At the ML-r2SCAN+rVV10 and r2SCAN level, orthorhombic TiOF2 (Pnna) shows an infrared intensity IIR of the strongest IR-active phonon of 1103 km/mol.
At the ML-r2SCAN level, triclinic LaCrRhGa2 (P1) shows a lowest plasma frequency ωp of 1.58 eV.
At the ML-r2SCAN+U level, MnCdSb2F12 (I41md) shows a predicted dE_g/d ln V of 2.84 eV.
According to ML-r2SCAN, HfTi2InCo (P4/mmm) has a mean sound speed of 3.04 km/s.